Surrogate-model predictions (not calculations).

When the (0001) surface of Pd4InAl3 in R-3m is calculated with ML-r²SCAN, the adsorption energy of N by r2SCAN is 1.0 eV.

When a (150) slab of Be5Si3Ag10Ge2S20 in I-4 is calculated with an ML model of the study of adsorption in HSE06 (starting from r2SCAN+rVV10's structures), the adsorption energy of CO by HSE06 is -0.6 eV.

When a (001) slab of Ca2MoNi3P4 in P-4m2 is calculated with ML-RPBE, the adsorption energy of H by RPBE is -0.1 eV.

When the (110) surface of Si5Sn5Bi12 in I4mm is calculated with ML-RPBE, the adsorption energy of COOH by RPBE is -0.3 eV.

We ran ML-RPBE on a (012) slab of CoIr3Ge4 in P21/m and found that its adsorption energy of H by RPBE is -0.4 eV.

When the (100) surface of Zn3Rh2SnO8 in C2/m is calculated with ML-RPBE, the adsorption energy of H by RPBE is -0.2 eV.

When the (211) surface of Ta3FeCo6B in Fmm2 is calculated with an ML model of the study of adsorption in HSE06 (starting from r2SCAN's structures), the adsorption energy of H by HSE06 is -1.0 eV.

We ran an ML model of the study of adsorption in HSE06 (starting from r2SCAN's structures) on a (110) slab of SrLa2Au2 in P4/mbm and found that its adsorption energy of CO by HSE06 is -2.0 eV.

We ran ML-RPBE on the (101) surface of ZrPtSi2 in P4/nmm and found that its adsorption energy of H by RPBE is -0.4 eV.

We ran ML-RPBE on the (001) surface of CaCoPt4AuMn in Pmmn and found that its adsorption energy of H by RPBE is -0.4 eV.

We ran an ML model of the study of adsorption in HSE06 (starting from r2SCAN's structures) on a (010) slab of AcGe2 in Cmmm and found that its adsorption energy of Cl by HSE06 is -1.7 eV.

When a (113) slab of Zn9Ag3Bi6S2 in Fmm2 is calculated with ML-RPBE, the adsorption energy of H by RPBE is 0.1 eV.

We ran ML-RPBE on the (011) surface of Ir6MgIn5 in P-1 and found that its adsorption energy of H by RPBE is -0.7 eV.

When a (100) slab of NiRuIn2 in P4/mmm is calculated with ML-RPBE, the adsorption energy of Cl by RPBE is -1.0 eV.

When the (11-20) surface of BaGe3Te4 in R3m is calculated with an ML model of the study of adsorption in HSE06 (starting from r2SCAN's structures), the adsorption energy of F by HSE06 is -0.3 eV.

We ran ML-r²SCAN on the (120) surface of Ca4CuAu3 in Pmm2 and found that its adsorption energy of CH3 by r2SCAN is 0.3 eV.

When a (100) slab of Ra12SnIr10S2O40 in P-1 is calculated with an ML model of the study of adsorption in HSE06+D4 (starting from r2SCAN's structures), the adsorption energy of S by HSE06+D4 is -0.2 eV.

We ran ML-RPBE on a (0001) slab of Zr3Se4 in R-3 and found that its adsorption energy of O by RPBE is -2.0 eV.

When a (110) slab of ZnGeP2 in I-42d is calculated with ML-RPBE, the adsorption energy of C by RPBE is 3.6 eV.

When the (102) surface of B3GaP4 in I-42m is calculated with an ML model of the study of adsorption in HSE06+D4 (starting from r2SCAN's structures), the adsorption energy of NH3 by HSE06+D4 is -1.6 eV.

We ran ML-RPBE on a (20-3) slab of Cs3CdTe3 in C2/m and found that its adsorption energy of H by RPBE is 0.6 eV.

We ran an ML model of the study of adsorption in HSE06 (starting from r2SCAN's structures) on a (102) slab of Ca2PdAu in P4/mmm and found that its adsorption energy of CO by HSE06 is -0.9 eV.

We ran ML-RPBE on a (100) slab of Fe2Ni in Cmcm and found that its adsorption energy of H by RPBE is -0.5 eV.

When the (0001) surface of Zr2Al3C4 in P63/mmc is calculated with an ML model of the study of adsorption in HSE06+D4 (starting from r2SCAN's structures), the adsorption energy of O by HSE06+D4 is -1.4 eV.